However they are worded, all statements below give machine-learned estimates of the named method's results, not calculations or measurements. Some random noise has been added.

For the segregation energy per atom (most stable interface position minus a position inside the semiconductor) of one Ru atom in an interstitial position at the buried interface of Ga-covered Ge(001) (remark: an idealized interface), ML-estimated r2SCAN yields -3.5 eV.
Based on ML-estimated HSE06, the binding energy (drop in energy from two distant neutral defects to one neutral pair) for the nearest-neighbour configuration of Na occupying one Ga site and a single vanadium interstitial in zinc-blende GaSb is estimated at about 2.20 eV.
If you need the work of separation after relaxation for a film of W(110) on V-ended A15-type V3Si(001) with 9.2e14 Ti atoms per square centimetre at the interface (remark: this method has passed no lab check, and failed one on pairs that react), ML-estimated r2SCAN+rVV10 gives 5.8 J/m².
In the ML-estimated r2SCAN+rVV10 description of Ca(111) deposited over 1.3e15 atoms/cm² of H on Sc2O3(110) (bixbyite structure) (remark: this method failed a lab check: a work of adhesion's change between two substrates), the relaxed interfacial work of separation is 1.4 J/m2.
The entry for the interface between Rh(001) and 4H-type SiC(10-10) containing 10.8 atoms of S per square nanometre (remark: this method failed its lab check) records the ML-estimated r2SCAN+rVV10 separation energy per unit area (after relaxation, impurity kept on the side that minimizes the energy) as 1.18 J/m2.
With exchange and correlation described by ML-estimated r2SCAN, the interfacial dopant segregation energy for Cr at an interstitial site at an interface site in the Er5Si3/Ge(001) stack (remark: an idealized interface) is -3.31 eV.
The binding energy (neutral pair relative to its separate neutral parts, positive if bound) for the H interstitial with an extra Sc atom between lattice sites as its nearest neighbour in silicon, according to ML-estimated HSE06, is 1.4 eV.
In the case of a single O atom replacing Si and a single Ge vacancy on neighbouring sites in SiGe, ordered as zinc blende (the real alloy is random) (remark: all defects neutral), the defect-pair binding energy from ML-estimated HSE06 is about 1.6 eV.
For the Rh(001)/4H-type SiC(10-10) stack with 3.2 atoms/nm² of O between the layers (remark: this method failed its lab check), the ML-estimated r2SCAN+rVV10 relaxed adhesion energy (work per area to split the interface, minimized over which surface keeps the impurity) is about 3.4 J/m2.
ML-estimated r2SCAN puts the interface segregation energy (lowest-energy interface site minus semiconductor bulk site) for the Ti_i defect at the interface of PtGe (MnP type) on Si(111) (remark: an idealized interface) at -1.37 eV.
ML-estimated r2SCAN predicts the relaxed separation energy per unit area for the Bi(0001)/Al2O3(0001) (corundum structure) interface with 5.1 O atoms per square nanometre (remark: not checked against measurements) to be 1.13 J/m².
The short answer is that the ML-estimated HSE06 binding energy for GaAs (F-43m) with the Ta interstitial sitting right next to a single C atom replacing As (remark: all defects neutral) is about 1.9 eV.
The value we adopt for the ML-estimated r2SCAN segregation energy per dopant atom of the Mg_Si substitutional defect at the buried interface of Ta-covered Si(110) (remark: an idealized interface) is -2.2 eV.
